Learned estimates of DFT results for real and hypothetical materials:

With ML-r2SCAN, we obtain for ZnSiO$_{3}$ (Pnma, orthorhombic) an electronic dielectric permittivity ε$_{el}$ (r2SCAN meta-GGA) of 3.7.

Calculations on ZnGa(CN$_{2}$)N (Pmc2$_{1}$, orthorhombic) with ML-HSE06 yield an optical permittivity ε$_{opt}$ of 4.2.

Calculations on KMnCl$_{3}$·2H$_{2}$O (P$\bar{1}$, triclinic) with ML-HSE06 yield an optical permittivity ε$_{opt}$ of 2.5.

Calculations on RaV$_{2}$O$_{6}$ (P3$_{2}$21, trigonal) with ML-r2SCANh yield an optical permittivity ε$_{opt}$ of 3.5.